Predictions of a model fitted to DFT for possibly hypothetical materials (not calculations)

Calculations on VRh3 on AlGaSb2(001) with ML-r²SCAN with HSE06 band edges (remark: this method failed a lab check) yield an electron barrier of 0.6 eV.
With ML-r²SCAN with HSE06 band edges, we obtain for a Hf₅Si₃ contact to ZnS (110) (remark: this method failed a lab check) an electron barrier of 1.0 eV.
Calculations on a Na contact to AlN (0001) with ML-r²SCAN with HSE06 band edges (remark: this method failed a lab check) yield an electron barrier of 1.7 eV.
With ML-r²SCAN with HSE06 band edges, we obtain for an YGa contact to AlGaAs₂ (110) (remark: this method failed a lab check) an electron barrier of 0.7 eV.
With ML-r²SCAN with HSE06 band edges, we obtain for a HfMo₂ contact to SiGe (110) (remark: this method failed a lab check) an electron barrier of 0.5 eV.
Calculations on RhAs on Si(111), with segregated Sb with ML-r²SCAN with HSE06 band edges (remark: this method failed a lab check) yield an electron barrier of 0.4 eV.
Calculations on a Rh₂Sb contact to Ge (001) with ML-r²SCAN with HSE06 band edges (remark: this method failed a lab check) yield an electron barrier of 0.6 eV.
With ML-r²SCAN with HSE06 band edges, we obtain for a LaIr₂ contact to InGaAs₂ (110) (remark: this method failed a lab check) an electron barrier of -0.1 eV.
With ML-r²SCAN with HSE06 band edges, we obtain for a LaRu₂ contact to GaAs (110) (remark: this method failed a lab check) an electron barrier of 0.6 eV.
With ML-r²SCAN with HSE06 band edges, we obtain for a BaSi₆ contact to Si (111) (remark: this method failed a lab check) an electron barrier of 0.7 eV.
With ML-r²SCAN with HSE06 band edges, we obtain for V2H on ZnTe(001) (remark: this method failed a lab check) an electron barrier of 1.3 eV.
Calculations on a Pt₅Ga₃ contact to AlGaN₂ (10-10) with ML-r²SCAN with HSE06 band edges (remark: this method failed a lab check) yield an electron barrier of 2.0 eV.
Calculations on Ca5Si3 on AlGaAs2(001) with ML-r²SCAN with HSE06 band edges (remark: this method failed a lab check) yield an electron barrier of 0.8 eV.
Calculations on a HfN contact to H-terminated diamond (001) with ML-r²SCAN with HSE06 band edges (remark: this method failed a lab check) yield an electron barrier of 4.4 eV.
With ML-r²SCAN with HSE06 band edges, we obtain for LaZn5 on diamond(001) (remark: this method failed a lab check) an electron barrier of 4.4 eV.
With ML-r²SCAN with HSE06 band edges, we obtain for a TaPt₃ contact to Si (110) (remark: this method failed a lab check) an electron barrier of 0.6 eV.